Neural-network predictions for real and hypothetical materials (not simulated directly)

Within ML-HSE06 hybrid DFT, a-Si$_{25.7}$Sr$_{6.9}$La$_{3.6}$O$_{63.8}$ (remark: a learned potential made the glass) is found to have a predicted gap with tail states of 5.60 eV.

Within ML-HSE06+SOC, Zn0.1875Cd0.8125Se/In0.875Al0.125P on GaAs(001) (remark: this method failed a lab check) is found to have a hole barrier from the first layer into the second of -0.21 eV.

Within ML-r2SCAN meta-GGA, a (0001) slab of Ir$_{2}$La$_{6}$Pt [P$\bar{3}$1m] is found to have a surface energy of 0.52 J/m2.

the Fe$_{3}$Ge/GaN (0001) contact was studied in ML-r2SCAN meta-GGA, where its interface energy equals 2.53 J/m².

A (001) slab of AgRbSe$_{3}$ [C2/c] was studied in ML-r2SCAN meta-GGA, where its surface energy equals 0.16 J/m2.

Within an ML model of a learned potential, a-Y–Si–Mg–O–N (18 at.% Y, 18 at.% Si, 5.8 at.% Mg, 37.3 at.% O and 21 at.% N) is found to have a density of 4.04 g/cm³.

a-TiSi (atomic ratio Ti:Si = 46:54) was studied in ML-r2SCAN+rVV10 (remark: a learned potential made the glass), where its formation energy equals -0.45 eV/atom.

Within ML-r2SCAN+rVV10, an Au (001) coating on delafossite-structured PdCoO$_{2}$ (01$\bar{1}$2) (remark: this method failed a lab check) is found to have a work of separation of 1.55 J/m².

F$_{6}$LaMg [P$\bar{1}$] was studied in ML-r2SCAN+U (remark: without LO-TO splitting), where its top optical phonon equals 511 cm-1.

Within ML-r2SCAN with HSE06's shift, a-Y$_{23}$Hf$_{14.1}$O$_{62.8}$ (remark: a learned potential made the glass; this method failed a lab check) is found to have a predicted Tauc gap of 5.45 eV.

Within ML-HSE06+SOC, the InAs/In$_{x}$Al$_{1-x}$Sb (x = 0.25) heterojunction grown on InAs(110) (remark: this method failed a lab check) is found to have an electron barrier from the first layer into the second of 1.29 eV.

Fe$_{3}$OsP$_{3}$Se$_{12}$Te [P2] was studied in ML-DD-RSH-CAM with spin-orbit coupling, where its predicted band gap equals 1.36 eV.

Within ML-r2SCAN+U, Ba$_{5}$Mo$_{2}$O$_{10}$ [Cc] is found to have a mean electron mass of 5.8 m_e.

Within ML-r2SCAN+rVV10, P21/m ZrS3(001) on Fm-3m Rb2PbCl6(110) (remark: this method failed a lab check) is found to have a work of separation of 0.19 J/m².

Pu4U2H6I2Br9Cl [P21] was studied in ML-r2SCAN+rVV10, where its mean electron mass equals 24.0 m_e.

Within ML-r2SCAN+rVV10, a K (110) coating on Al$_{2}$O$_{3}$ (01$\bar{1}$2) (corundum type) (remark: this method failed a lab check) is found to have a work of separation of 0.57 J/m².